Within ML-r²SCAN+rVV10, 2L-ZnAl₂Se₄ (SG 160) (remark: this method failed a lab check) is found to have a work of separation of 0.323 J/m². bilayer VTcCs₄ was studied in ML-r²SCAN+rVV10 (remark: this method failed a lab check), where its work of separation equals 0.287 J/m². bilayer VAgP₂Se₆ was studied in ML-r²SCAN+rVV10 (remark: this method failed a lab check), where its work of separation equals 0.263 J/m². Within ML-r²SCAN+rVV10, bilayer NbRuTe4 (remark: this method failed a lab check) is found to have a work of separation of 0.372 J/m². bilayer Nb₂PdTe₆ was studied in ML-r²SCAN+rVV10 (remark: this method failed a lab check), where its work of separation equals 0.360 J/m². Within ML-r²SCAN+rVV10, bilayer Sr₂CuO₂Br₂ (remark: this method failed a lab check) is found to have a work of separation of 0.297 J/m². Within ML-r²SCAN+rVV10, bilayer Mg₂Al₂S₅ (remark: this method failed a lab check) is found to have a work of separation of 0.246 J/m². Within ML-r²SCAN+rVV10, bilayer TiVS4 (remark: this method failed a lab check) is found to have a work of separation of 0.345 J/m². bilayer PtSe₃ was studied in ML-r²SCAN+rVV10 (remark: this method failed a lab check), where its work of separation equals 0.353 J/m². bilayer SnI2O8 was studied in ML-r²SCAN+rVV10 (remark: this method failed a lab check), where its work of separation equals 0.616 J/m². bilayer CrOCl was studied in ML-r²SCAN+rVV10 (remark: this method failed a lab check), where its work of separation equals 0.238 J/m². Within ML-r²SCAN+rVV10, bilayer CrNi₃ (remark: this method failed a lab check) is found to have a work of separation of 0.394 J/m².